Estimates, from a fitted model

For each compound: ML-estimated electron affinity [eV]; ML-estimated isotropic shear modulus [GPa]
Zn0.97Sn1.03N2 | 4.77 71
CsCd0.85Zn0.15C3S3N3 | 2.45 6.6
Hf2V4GeO16 | 5.52 36.9
CdSnS2 | 3.97 19.2
CH6NGeCl3 | 2.88 5.2
BaRb2PbSe4 | 2.95 10.7
Ca3I3LiN6Sr4 | 1.68 25.2
BaZn2GeSe4 | 3.30 21.1
RbSeCl3 | 3.43 6.1
CsNa5Sn3Sb4 | 2.54 11.2
Ga0.5212In1.5637S3 | 4.59 20.9
IN | 4.23 6.3
Y2SbCF7 | 2.71 18.5
Na5HfP3 | 1.70 19.9
Ge0.95Te0.5Cd0.5 | 4.42 22.6
La0.1Sc1.9O3 (Ia-3, No. 206) | 1.18 87
K4PdSn2S8 | 3.09 12.4
Ti1.007O0.7S1.3 | 5.11 35.3
Ba4ZrMo9O33 | 4.49 23.4
S0.05Se1.95Zr | 5.14 23.6
SnH5SBr3N2 | 3.77 7.1
Zn1.8Sn0.2N2 | 3.86 71